About these data: all values are estimated by a machine-learned model of the named method and are neither calculated nor measured. Some random noise has been added.

The ML-predicted r2SCAN value of the relaxed separation work for an overlayer of Sn(100) on Si3N4(0001) (β-silicon nitride structure) with 8.7e14 Al atoms per square centimetre at the buried interface (remark: not checked against measurements) is 1.1 J/m².
In the case of YCu2 (relaxed from COD 2310298) on Si(111) with the Fe interstitial at the interface (remark: an idealized interface), the minimum segregation energy (interface minus semiconductor interior, at the most favourable site) from ML-predicted r2SCAN is about -1.8 eV.
Question: For the W(110)/rhombohedral perovskite-type LaAlO3(11-20) interface after the addition of 3.7e14 atoms/cm² of N (remark: this method failed a lab check: a work of adhesion's change between two substrates), what is the relaxed separation energy per unit area in ML-predicted r2SCAN+rVV10? Answer: 2.1 J/m².
At the ML-predicted HSE06 level, the pairing energy (isolated neutral defects minus neutral pair, positive if bound) for a single Mn interstitial as a nearest neighbour of Be occupying one Zr site in HfZrO4 is about 6.00 eV.
For the interface segregation energy (lowest-energy interface site minus semiconductor bulk site) for the Sb_Si substitutional defect located at the Si(001)/Tl boundary (remark: an idealized interface), the ML-predicted r2SCAN value is -1.58 eV.
At the ML-predicted r2SCAN level, the separation energy per unit area (after relaxation, impurity kept on the side that minimizes the energy) for Au(001) on NiSi(011) (MnP structure) with a sheet density of 8.1e14 Cl atoms per cm² where the two meet (remark: not checked against measurements) is about 0.1 J/m2.
Note that the ML-predicted r2SCAN relaxed interfacial work of separation for the Fe(110)/Pd-ended PdCoO2(0001) (delafossite structure) interface after the addition of a sheet density of 1.3e15 Mn atoms per cm² (remark: not checked against measurements) is 4.7 J/m2.
The short answer is that the ML-predicted HSE06 pairwise binding energy for a complex of a substitutional Ag atom and the Sc-on-Si substitution at nearest-neighbour separation in Si (remark: all defects neutral) is 1.55 eV.
Here the total neutral-cluster binding energy for the vacancy-centred Te2NV cluster in Si (Fd-3m) is given by ML-predicted HSE06 as 7.95 eV.
If you need the interface segregation energy for the Li interstitial placed at the ScGa2 (relaxed from COD 1523235)-on-SiGe(001) interface (remark: an idealized interface), ML-predicted r2SCAN gives -0.6 eV.
In the ML-predicted HSE06 description of a monovacancy with three Bi substituted in its first shell in Si (Fd-3m) after capturing the F interstitial, the attachment energy (one extra neutral interstitial joining a neutral cluster, positive if bound) is 2.6 eV.
The table lists the ML-predicted r2SCAN+rVV10 relaxed separation work (lower of the values for leaving the impurity on the film or on the substrate) for Sb(0001) on Sr2TiO4(001) (K2NiF4 structure) with F at a coverage of 1 ML where the two meet (remark: this method failed a lab check: a work of adhesion's change between two substrates) as about 0.4 J/m².
Going by ML-predicted r2SCAN+rVV10, the work of separation after relaxation for the Cr(110)/N-ended Ti3AlN(001) (antiperovskite structure) interface with B at 10.9 atoms per nm² (remark: this method has passed no lab check, and failed one on pairs that react) should be 4.16 J/m².
ML-predicted HSE06 predicts the binding energy (energy released when two neutral defects form a neutral pair) for the O monovacancy and substitutional Be on the Cu site side by side in Cu2O (Pn-3m) to be -0.3 eV.
